# Neural-network predictions for materials that may not exist (not simulated directly)

According to ML-r2SCAN meta-GGA, BeN6O14 [Cccm] has a predicted least direct gap slope with log volume of 0.1 eV.
According to ML-r2SCAN meta-GGA, Hf28 Ni1 Ta29 [P6/mmm] has a daylight through a 10 nm film of 21 %.
At the ML-r2SCAN meta-GGA level, Co1 Mn1 Sc2 [P4/mmm] shows a least unscreened plasma energy over polarisations of 3.7 eV.
According to ML-r²SCAN and HSE06, PdF2 [P42/mnm] has an ionic permittivity of 2.2.
According to ML-r²SCAN+rVV10, C8H8Ag2N4O5Se [P-1] has an elastic constant (C66) of 9 GPa.
According to ML-r²SCAN+SOC, CuSbRh2S5 [I-4m2] has a conduction spin splitting coefficient α of 0.133 eV Å.
According to ML-r²SCAN+U, Na2PbUF8 [Pmmm] has a bulk over shear modulus of 2.5.
At the ML-r2SCAN meta-GGA level, B6 Ce1 Ir12 [R-3m] shows a highest plasma frequency of 2.8 eV.